Formula; Symmetry; Case; Theory; Remark; Result
BiOI; P4/nmm; -; ML-r2SCAN+rVV10; -; hole mass 0.90 m_0
VN/diamond(001) metal-semiconductor junction; -; -; ML-r2SCAN with HSE06 band edges; this method failed a lab check; φ_Bn 4.36 eV
Zn(0001)/1L-PtTe2 junction; -; -; ML-r2SCAN+rVV10; -; work of separation without relaxation 0.58 J m⁻²
La2RhIr3Sb4; P-4m2; -; ML-r2SCAN, quasi-harmonic to first order; -; r²SCAN orientation-averaged coefficient of linear thermal expansion at 300 K 9.9 ×10⁻⁶ K⁻¹
EuNiO; Pnma; neutral vacancy on the oxygen sublattice (V_O), O-rich limit; ML-r²SCAN; -; formation energy 5.51 eV
pyrochlore La2Ce2O7; -; -; ML-r²SCAN; -; average electron effective mass 26.1 m_0
Cu2GaAlTe4; I-4; Br on Te's site, in the growth that favours it most; ML-r2SCAN+rVV10 with HSE06 band edges; further charges may be stable; defect formation energy with E_F halfway between the VBM and CBM 1.44 eV
Lu17Al6TaO36; P1; absolute temperature 300 K; ML-r²SCAN; -; phonon thermal conductivity of the isotopically pure crystal 5.8 W m⁻¹ K⁻¹
Cs2RbBiCl6; P21/c; -; ML-r2SCAN+rVV10; -; average electron effective mass 1.42 m_0
Nb6PtGa; I4/mmm; (105) face; ML-r²SCAN; -; surface energy 2.32 J m⁻²
Ba3CuScZrO7; P4/nmm; -; ML-r²SCAN; without LO-TO splitting; ω_max(Γ) 732 cm⁻¹
crystalline RuTa on amorphous ZrO2; -; -; ML-r²SCAN; a learned potential made the glass; ideal work of separation with unrelaxed surfaces 3.71 J m⁻²
ScNi2Ga on β-Ga2O3(010); -; -; ML-r²SCAN; -; interface energy E_int -0.41 J m⁻²
Hf2GeC MAX phase; -; (10-10) face; an ML model of the study of adsorption in HSE06+D4 (starting from r2SCAN+rVV10's structures); -; ΔE_ads of O (HSE06-D4) -1.31 eV
hexagonal Na3As(10-11)/monoclinic ZrS3(001) heterostructure; -; -; ML-r2SCAN+rVV10 with HSE06 band edges; -; valence band step from ZrS3 to Na3As 1.33 eV
K2O-SnO2 glass (46 mol% K2O, balance SnO2); -; -; ML-r2SCAN+rVV10; a learned potential made the glass; elastic modulus (E) 39.7 GPa